Neural-network predictions for real and hypothetical materials (not first-principles results):

[ML-HSE06 + SOC] In₀.₅Al₀.₁₈₇₅Ga₀.₃₁₂₅As–Sn₀.₁₂₅Si₀.₈₇₅ heterointerface, (001) orientation, at the in-plane lattice constant of Si (remark: this method failed a lab check): hole barrier from the first layer into the second = 0.0 eV
[ML-r²SCAN+rVV10] W₂C (111) [Pbcn] with a Ta₂Se (001) [P4/nmm] overlayer (remark: this method failed a lab check): work of separation = 1.7 J/m²
[ML-r²SCAN+rVV10] Ba₃ThS₇ in #44: shear modulus = 22 GPa
[ML-DFT-r2SCAN] Ta₄B₂AsAl in #187: bulk modulus = 201 GPa
[ML-r²SCAN+rVV10] non-crystalline BCN:H (34 at.% B, 25 at.% C, 33 at.% N and 8 at.% H, ρ = 3.148 g/cm³) (remark: a learned potential made the glass): formation energy = -0.3 eV/atom
[ML-r²SCAN+rVV10] YHf₄Se₈ in #189: predicted band gap = 0.0 eV
[ML-DFT-HSE06] Na₂Mn₂O₃ in #166: electronic permittivity = 3.6
[ML-r²SCAN on a learned potential's paths] Hf₃TeO₈ in #2, O vacancy hopping, ion charge: -2, path: the easiest: migration barrier = 0.8 eV
[ML-r²SCAN with HSE06 band edges] NiB/BP (001) interface (remark: this method failed a lab check): electron barrier = 1.2 eV
[ML-DFT-r2SCAN] a-SiO₂/a-HfO₂ (oxide layer: 50% Ag + 50% Ge) (remark: a learned potential made the glass; this method failed a lab check; the HfO2 is largely crystalline): threshold shift = -0.71 V
[ML-r²SCAN+rVV10] CdIn₂Te₃Se in #36: hole mass = 0.6 m_e
[ML-DFT-HSE06] Ca2RhIrN2 in Pmmm: predicted band gap = 0.0 eV
[ML-DFT-r2SCAN] BiAgHfS₄ (011) in #74, from the bulk band edges: ionization potential = 4.7 eV
[ML-r²SCAN, quasi-harmonic to first order] Tm₃YO₆ in #206: mean linear thermal expansion at 300 K by r2SCAN = 6 10⁻⁶/K
[ML-HSE06 + SOC] GaAs/Al0.5625Ga0.4375As on GaP(001) (remark: this method failed a lab check): electron barrier from the first layer into the second = -0.2 eV
[ML-DFT-r2SCAN] ZrRu₂/Ga₂AsP (001) interface: interface energy = 0.2 J/m²
[ML-DFT-r2SCAN] NbY₄Zn in #216: predicted band gap = 0.0 eV
[ML-DFT-r2SCAN] Y3Sc6GaCu6Ag3 in P4/mbm: plasma frequency = 2.7 eV
[ML-DFT-r2SCAN] TiNi2Ga on Si(001), with segregated Te: interface energy = 0.7 J/m²
[ML-r²SCAN+rVV10 with HSE06 band edges] Si₃N₄ (101̄0) [P31c]/FeP₂ (101) [Pnnm] interface, coincidence cell 2: valence offset (film less substrate) = -1.2 eV
[ML-r²SCAN with HSE06 band edges] CdAu₂O₄ in #88, Pt_Cd defect (remark: further charges may be stable): transition level above valence band (+1/0) = 1.2 eV
[ML-r²SCAN+U and HSE06] Ni2Ta2O7 in C2/m: static dielectric constant = 12
[ML-DFT-r2SCAN] iron tetraphosphide in #15: static dielectric constant = 20
[ML-r²SCAN+rVV10 and HSE06] CsIn₅Br₆ in #12: static dielectric constant = 29